A machine-learned model estimated all of the following values to approximate the stated functional; they are not calculations or measurements. Some random noise has been added.

The estimated HSE06 data give the pair binding strength (energy by which the neutral pair lies below its separate neutral constituents) for rock-salt MgO with Te substituting for O sitting right next to a single Ni interstitial as 1.16 eV.
In the estimated r2SCAN+rVV10 description of Pt(111) on delafossite-type PtCoO2(01-12) with an amount of F equivalent to 3/4 ML trapped beneath the film (remark: this method has passed no lab check, and failed one on pairs that react), the relaxed film-substrate work of separation is 1.95 J/m2.
[estimated r2SCAN] The relaxed work of adhesion for Cd(0001) in contact with Al-ended Ti2AlN(0001) (211 MAX structure) across an interface containing P at a dose of 7.5e14 cm^-2 (remark: not checked against measurements) is 0.7 J/m².
Q: What is the estimated HSE06 pair stabilization energy (energy saved by combining two neutral defects into a neutral complex) for one S atom in an interstitial position and interstitial Ru in adjacent positions in the litharge-type SnO lattice? A: 0.8 eV.
Result for an interface between GdSi2 (ThSi2 type) and Ge(111) containing one Zr atom in an interstitial position (remark: an idealized interface), estimated r2SCAN level, minimum segregation energy (interface minus semiconductor interior, at the most favourable site): -2.2 eV.
Our estimated HSE06 estimate of the binding energy (drop in energy from two distant neutral defects to one neutral pair) for a substitutional Cu atom next to a substitutional Zr atom in germanium is 1.4 eV.
At the estimated HSE06 level, the total binding energy (fully separated minus clustered, neutral charge states throughout) for the SSi2V complex in germanium is 2.1 eV.
For a system consisting of the Al(111)/ε-TaN-type TaN(11-20) stack with 12.3 atoms of C per square nanometre between the layers (remark: this method has passed no lab check, and failed one on pairs that react), the estimated r2SCAN+rVV10 relaxed separation energy per unit area is 1.6 J/m².
Estimated HSE06 puts the defect-pair binding energy (all species neutral, positive for attraction) for a defect pair in zinc-blende ZnTe with a single Cu atom replacing Zn next to the Br_Te substitutional defect at 2.4 eV.
For an interface holding S at an areal density of 9.7 nm^-2 between Bi(0001) and WO3(-101) (monoclinic tungsten trioxide structure) (remark: not checked against measurements), estimated r2SCAN gives the work of separation (relaxed, with the impurity staying on whichever surface gives the lower energy) as about 0.2 J/m2.
In the case of SiGe, ordered as zinc blende (the real alloy is random) containing the Zr_Ge substitutional defect and Bi substituting for Ge as nearest neighbours, the defect binding energy (pair and separate parts all uncharged, positive means bound) from estimated HSE06 is about 1.38 eV.
Result for the TiN(001)/NaCl(001) (rock salt structure) junction incorporating 11.6 atoms/nm² of B (remark: not checked against measurements), estimated r2SCAN level, relaxed separation work: 0.1 J/m2.
The estimated r2SCAN value of the minimum segregation energy (interface minus semiconductor interior, at the most favourable site) for the ErSi/Si(110) interface with Pd at an interstitial site (remark: an idealized interface) is -1.74 eV.
Going by estimated r2SCAN, the segregation energy (minimum dopant energy over interface sites minus its energy within the semiconductor) for one Be atom in place of a host Si atom in the interfacial region of TiNi2Ga/Si(001) (remark: an idealized interface) should be -1.8 eV.
Applied to α-Al2O3 containing an interstitial Mo atom and S at a site normally held by O as nearest neighbours (remark: all defects neutral), estimated HSE06 gives the binding energy as 0.1 eV.
This section concerns a single Be atom replacing Si at an interface site in the TaIr3/Si(001) stack (remark: an idealized interface), whose segregation energy (negative when the best interface site is more stable than a site inside the semiconductor) in estimated r2SCAN is about -2.4 eV.
According to estimated r2SCAN, the dopant segregation energy (positive if the dopant prefers the semiconductor interior to every interface site) for the Ti/Ge(110) interface with the vanadium interstitial (remark: an idealized interface) equals -3.7 eV.
For the binding energy (drop in energy from two distant neutral defects to one neutral pair) of an extra Ti atom between lattice sites with Zn on the Ti sublattice as its nearest neighbour in rutile TiO2, estimated HSE06 yields 4.6 eV.
